Machine-learning estimates, not calculations

Q: What does ML-predicted HSE06 hybrid DFT give for a Fe–Si defect pair (Fe_{i}–Si_{i}) in diamond cubic Si in Fd-3m, #227 (remark: shallow levels aren't counted)?
A: The transition level above valence band (+1/0) is 0.44 eV.

Q: What does estimated HSE06 hybrid DFT give for a Se dopant on a Si site neighboring a vanadium dopant on a C site in 4H-CSi (remark: shallow levels aren't counted)?
A: The transition level below conduction band (+1/0) is 0.72 eV.

Q: What does estimated HSE06 hybrid DFT give for a Mo–Li defect pair (Mo_{Ga}–Li_{i}) in β-Ga2O3?
A: The binding energy (positive if they attract) (Mo_Ga(+3) + Li_i(+1) → Mo_Ga–Li_i(+4)) is -1.01 eV.

Task: estimate the ML-estimated HSE06 hybrid DFT result for an As–Si defect pair (AsO–SiHf) in monoclinic HfO2.
Answer: binding energy (positive if they attract) (Fermi level at the host's own trapped hole's level) 2.23 eV

Q: What does ML-estimated HSE06 hybrid DFT give for a Sr–Cr defect pair (Sr_{Al}–Cr_{i}) in alpha-Al2O3 in R-3c, #167?
A: The binding energy (positive if they attract) (Sr_Al(-1) + Cr_i(0) → Sr_Al–Cr_i(-1)) is 0.37 eV.

Task: estimate the ML-estimated HSE06 hybrid DFT result for a Si–Cu defect pair (Si_{Hf}–Cu_{i}) in HfO4Zr in Pc, #7 (compositionally ordered alloy) (remark: shallow levels aren't counted).
Answer: transition level above valence band (+2/+1) 2.5 eV

Q: What does ML-predicted r2SCAN meta-GGA give for the S–vacancy pair moving on the P sublattice in InP in F-43m, #216 (zinc-blende, 2- charge state)?
A: The migration barrier is 2.37 eV.

Task: estimate the ML-estimated HSE06 hybrid DFT result for a C–Cr defect pair (C_{Al}–Cr_{i}) in wurtzite AlN in P63mc, #186.
Answer: binding energy (positive if they attract) (between neutral defects) 3.15 eV

Q: What does ML-r2SCAN meta-GGA give for Ta interstitial migration in O2Zr in P21/c, #14 (monoclinic, 3+ charge state)?
A: The migration barrier is 2.38 eV.

Task: estimate the ML-estimated HSE06 hybrid DFT result for a Ba–Y defect pair (BaGa–YGa) in alpha-GaN.
Answer: binding energy (positive if they attract) (Fermi level at mid-gap) 0.04 eV

Q: What does ML-HSE06 hybrid DFT give for Al on Si's site next to interstitial Cr in alpha-quartz SiO2 in P3221?
A: The binding energy (positive if they attract) (Al_Si(-1) + Cr_i(+2) → Al_Si–Cr_i(+1)) is 2.9 eV.

Q: What does ML-estimated HSE06 hybrid DFT give for a Cd–Mn defect pair (CdGa–MnIn) in CuAu-type As2GaIn (compositionally ordered alloy)?
A: The binding energy (positive if they attract) (Cd_Ga(-1) + Mn_In(-1) → Cd_Ga–Mn_In(-2)) is -0.25 eV.

Task: estimate the surrogate r2SCAN meta-GGA result for Ge migration by the interstitial mechanism in In2O3 in Ia-3 (bixbyite, charge +2).
Answer: migration barrier 1.29 eV

Task: estimate the ML-HSE06 hybrid DFT result for a Ca–F defect pair (CaTi–FO) in rutile (O2Ti) (remark: shallow levels aren't counted).
Answer: transition level above valence band (+1/-1) 0.55 eV

Task: estimate the ML-estimated HSE06 hybrid DFT result for K on Zn's site next to Nb on Zn's site in sphalerite ZnSe.
Answer: binding energy (positive if they attract) (K_Zn(-1) + Nb_Zn(+1) → K_Zn–Nb_Zn(0)) 0.47 eV

Q: What does ML-estimated r2SCAN meta-GGA give for vanadium interstitial migration in HfO4Si in I41/amd, #141 (zircon-type, neutral charge state)?
A: The migration barrier is 0.91 eV.

Q: What does estimated r2SCAN meta-GGA give for W interstitial migration in MoS2 in P63/mmc, #194 (bulk 2H, 1+ charge state)?
A: The migration barrier is 1.34 eV.

Q: What does estimated HSE06 hybrid DFT give for a Nb–S defect pair (NbZn–SO) in zincite (OZn)?
A: The binding energy (positive if they attract) (Nb_Zn(+2) + S_O(0) → Nb_Zn–S_O(+2)) is -0.03 eV.

Q: What does estimated HSE06 hybrid DFT give for Y interstitial migration in O2Sn in P42/mnm, #136 (rutile, 3+ charge state)?
A: The migration barrier is 1.03 eV.

Q: What does surrogate HSE06 hybrid DFT give for a Ga–In defect pair (GaY–InY) in bixbyite O3Y2 (remark: shallow levels aren't counted)?
A: The transition level above valence band (-2/-3) is 5.56 eV.

Q: What does ML-predicted HSE06 hybrid DFT give for a vacancy of As next to a vacancy of As in zinc-blende AlAs in F-43m?
A: The binding energy (positive if they attract) (v_As(+1) + v_As(+1) → v_As–v_As(+2)) is 0.34 eV.

Q: What does surrogate HSE06 hybrid DFT give for an Al–As defect pair (AlGa–AsGa) in GaInO4Zn in P2/m, #10 (compositionally ordered alloy)?
A: The binding energy (positive if they attract) (Al_Ga(0) + As_Ga(0) → Al_Ga–As_Ga(0)) is 0.03 eV.

Task: estimate the ML-HSE06 hybrid DFT result for an As–N defect pair (AsO–NO) in cubic O3Sc2 in Ia-3, #206.
Answer: binding energy (positive if they attract) (As_O(+4) + N_O(+2) → As_O–N_O(+6)) 1.14 eV

Q: What does estimated HSE06 hybrid DFT give for a Si–Si defect pair (SiCd–SiCd) in zincblende CdTe in F-43m, #216 (remark: shallow levels aren't counted)?
A: The transition level above valence band (+4/+2) is 0.67 eV.

Task: estimate the ML-HSE06 hybrid DFT result for a Mo–Zn defect pair (MoCe–ZnCe) in ceria (CeO2).
Answer: binding energy (positive if they attract) (Mo_Ce(+2) + Zn_Ce(-1) → Mo_Ce–Zn_Ce(+1)) 0.8 eV

Q: What does ML-predicted r2SCAN meta-GGA give for S migration by the vacancy mechanism in SnO in P4/nmm (tetragonal, on O's site, paired with a vacancy of O, charge 0)?
A: The migration barrier is 2.05 eV.

Task: estimate the ML-HSE06 hybrid DFT result for N interstitial migration in Cu2O in Pn-3m, #224 (cuprite, 1+ charge state).
Answer: migration barrier 1.27 eV

Q: What does ML-predicted HSE06 hybrid DFT give for substitutional Ge neighboring substitutional vanadium in diamond (C)?
A: The binding energy (positive if they attract) (between neutral defects) is -1.07 eV.